compound & symmetry & system & theory & remark & result \\
\hline
hexagonal Fe3Al2Ge & P6_3/mmc, #194 & neutral Fe vacancy, Fe-rich & ML-r²SCAN & - & ΔEf 1.26 eV \\
amorphous Si60Ca33Zn7 oxide & - & - & ML-r2SCAN+rVV10 & a learned potential made the glass & Young's modulus of elasticity 69 GPa \\
orthorhombic KNaLiAs & Pmn2_1, #31 & - & ML-HSE & - & predicted band-gap energy 1.07 eV \\
Pbcn Mo2C(010) on C2/m Ga2O3(100) & - & - & ML-r2SCAN+rVV10 with HSE06 band edges & this method failed a lab check & Schottky barrier height for electrons 0.15 eV \\
hexagonal Rh3Al2Cs (11-22) & P6_3/mmc, #194 & - & ML-r²SCAN & - & γ_surf 0.79 J m-2 \\
TlCu2ScB2S6 & P63/m & - & ML-HSE & - & low-frequency dielectric constant 11.7 \\
monoclinic Gd10CuAu & P2_1/m, #11 & - & ML-r²SCAN & - & formation energy -0.14 eV/atom \\
CaY2Cu2O6 & I4/mmm & Ca and Y on each other's sites, charge: 0 & ML-r²SCAN & - & energy required to interchange two atoms on nearby lattice sites 0.66 eV \\
monoclinic Sn2TaO6 & P2/c, #13 & - & ML-r²SCAN & - & low-frequency dielectric constant 27.1 \\
LaSeF(10-10) [P6_3/mmc] grown on Ca4Sb2O(001) [I4/mmm] & - & - & ML-r2SCAN+rVV10 with HSE06 band edges & - & valence band offset of LaSeF with respect to Ca4Sb2O -1.97 eV \\
Pu3GaS & Cmcm & (110) surface & ML-r2SCAN+rVV10 & - & γ_surf 1.29 J m-2 \\
rhombohedral Er5Zr3N8 & R-3m, #166 & - & ML-r²SCAN & - & formation energy -2.06 eV/atom \\
SrY2O4(100) [Pnma] grown on CuBSe2(110) [I-42d] & - & - & ML-r2SCAN+rVV10 with HSE06 band edges & - & valence band offset of SrY2O4 with respect to CuBSe2 -0.48 eV \\
rhombohedral tellurium disulfide & R-3m, #166 & - & ML-r²SCAN & - & low-frequency dielectric constant 129 \\
non-crystalline La–B–Zr–O (14.3 at.% La, 11.7 at.% B, 11.7 at.% Zr and 62.3 at.% O) & - & - & ML-r2SCAN with HSE06's shift & a learned potential made the glass; this method failed a lab check & predicted Eg (Tauc) 5.47 eV \\
monoclinic Cs2PbIn2O6 & C2/m, #12 & - & ML-r²SCAN & - & G-modulus 30.8 GPa \\
Ga0.5625In0.4375Sb/In0.75Al0.25As0.75Sb0.25 interface, pseudomorphic on InAs(001) & - & - & ML-HSE06+SOC & this method failed a lab check & valence band offset of In0.4375Ga0.5625Sb with respect to In0.75Al0.25As0.75Sb0.25 0.65 eV \\
monoclinic Cd2Hg4TeSe2O15 (0 1 0) & P2_1/c, #14 & - & ML-r²SCAN & - & γ_surf 0.43 J m-2 \\
HfMoO5 & C2/c & - & ML-r²SCAN & - & ion-clamped dielectric constant (r²SCAN) 3.82 \\
a-Sr0.7Hf0.3O1.3 on a 4H-SiC substrate & - & - & ML-r2SCAN with hybrid band edges & a learned potential made the glass; this method failed a lab check & conduction-band offset ΔEc (Sr0.7Hf0.3O1.3 relative to 4H-SiC) -0.20 eV \\
LaY3Sb4 & Pm-3m & (211) surface & ML-r2SCAN+rVV10 & - & work function 3.75 eV \\
Mg2RhGa3 & P63/mmc & neutral Rh vacancy, Rh-rich & ML-r²SCAN & - & ΔEf 2.33 eV \\
orthorhombic PbLuAuS3 (1 1 1) & Cmcm, #63 & from the bulk band edges & ML-r2SCAN+rVV10 & - & ionisation energy 5.24 eV \\
FePt(100) [P4/mmm]/TiSe2(001) [P4_2/nmc] & - & - & ML-r2SCAN+rVV10 & this method failed a lab check & work per unit area to separate the interface into two free surfaces 1.60 J m-2 \\